compound & symmetry & method & maximum local magnetic moment [μB] \\
\hline
Cr13O10B6 & Fm-3m, #225 & ML-r²SCAN & 2.98 \\
In8Co12Ge5Ir3Au10 & Cm, #8 & ML-r²SCAN & 1.85 \\
Ni23ReTe8 & P4/mmm, #123 & ML-r²SCAN & 0.81 \\
PaV2O7 & Pa-3 & ML-r²SCAN & 0.44 \\
Si4Co8Al3P & P4/mmm, #123 & ML-r²SCAN & 0.77 \\
BaMn2P2 & I4/mmm & ML-r²SCANh & 3.79 \\
Pu2TiVO6 & P4/mnc, #128 & ML-r²SCAN & 4.5 \\
InFeTeSb & P3m1, #156 & ML-r²SCAN & 3.19 \\